Neural-network predictions (not simulated directly).

Rb3Sb3O14As2 (space group P21/c) / ML-r²SCAN / hole effective mass mp* 14.0 m0
InPtCuSc (space group F-43m) / ML-r²SCAN / plasma frequency 5.36 eV
BiCsSe2 (space group C2/c) / ML-r2SCAN+rVV10 / E_form -0.86 eV per atom
Li3TlTe2 (space group P-3m1), (01-11) face / ML-PBEsol / ionization potential 4.27 eV
Nb4Ba5O15 (space group P-3m1) / ML-r²SCAN / average LTC at room temperature excluding isotope scattering, from r2SCAN Boltzmann transport calculations 2.61 W m⁻¹ K⁻¹
CoZn3TaMg3N6 (space group P1) / ML-HSE06 / estimated band-gap energy 1.52 eV
Fe4S5 (space group P4/n) / ML-r2SCAN+rVV10 / E_form -0.50 eV per atom
Zn9Nb2Y (space group R-3m) / ML-r²SCAN / plasma frequency 3.16 eV